Surrogate-model predictions

Hf0.5Zr0.5O2 in hafnia's polar orthorhombic form, with Hf and Zr in alternate (001) planes, Sr on Hf's site next to interstitial O
functional: ML-estimated HSE06
energy lowering upon pairing, Sr_Hf(0) + O_i(+2) → Sr_Hf–O_i(+2): 1.31 eV

monoclinic HfO2 [P21/c], single Cr interstitial and an extra N atom between lattice sites on neighbouring sites
functional: surrogate HSE06
binding energy, neutral complex from neutral partners: 2.52 eV

wurtzite GaN, Ag_Ga-Cr_i pair
functional: estimated HSE06
binding energy evaluated at the conduction band's bottom: 1.33 eV

4H-SiC, Ba atom occupying a Si site paired with substitutional Mg on the Si sublattice
functional: surrogate HSE06
binding energy (positive if they attract) (Ba_Si(0) + Mg_Si(0) → Ba_Si–Mg_Si(0)): 1.47 eV

silicon, nearest-neighbour pair of Cl at an interstitial site and the Ga-on-Si substitution
functional: ML-predicted HSE06
binding energy, neutral complex from neutral partners: 1.84 eV